{"formula": "N₂H₉AsO₄", "sg": "P2₁/c", "xc": "ML-r2SCAN+rVV10", "electron effective mass [m_e]": 0.6}
{"formula": "InAgF₄", "sg": "I4₁/amd", "case": "(101) surface plane, from the bulk band edges", "xc": "ML-HSE06", "ionization potential [eV]": 8.0}
{"formula": "SiAlBaON glass (21.7 at.% Si, 11.2 at.% Al, 4.5 at.% Ba, 58.2 at.% O and 4.4 at.% N)", "xc": "ML-r2SCAN", "remark": "a learned potential made the glass", "static dielectric constant": 6.6}
{"formula": "InGaAs₂ (100) [P4̄m2] [zincblende (110)]/SiO₂ (101̄1) [P3₂21] heterointerface, coincidence cell 4", "xc": "ML-r2SCAN+rVV10 with HSE06 band edges", "valence offset (film less substrate) [eV]": 3.8}
{"formula": "Ge/In₀.₃₇₅Ga₀.₆₂₅As₀.₄₃₇₅P₀.₅₆₂₅ heterojunction grown on GaAs₀.₇₅Sb₀.₂₅(110)", "xc": "ML-HSE06 + SOC", "remark": "this method failed a lab check", "hole barrier from the first layer into the second [eV]": 0.8}
{"formula": "Er3BeCrS7", "sg": "P63", "xc": "ML-r2SCAN+rVV10", "remark": "without LO-TO splitting", "highest zone-center phonon [cm-1]": 556}
{"formula": "SrGa₂S₄ (strontium thiogallate)", "sg": "Fddd", "case": "Sr-on-Ga antisite defect, in the growth that favours it most", "xc": "ML-r2SCAN+rVV10 with HSE06 band edges", "remark": "further charges may be stable", "formation energy with Fermi level in mid gap [eV]": 1.9}
{"formula": "magnesium zirconium hafnium oxide glass (Mg₀.₆₉Zr₀.₂₁Hf₀.₁O₁.₃₁)", "xc": "ML-r2SCAN+rVV10", "remark": "a learned potential made the glass", "formation energy [eV/atom]": -3.2}